Estimates from a network trained on simulations.

[ML-r²SCAN+rVV10] orthorhombic Sr₆AgBi₂Se₂O₄ (space group Pccm, #49): modulus of rigidity = 26.8 GPa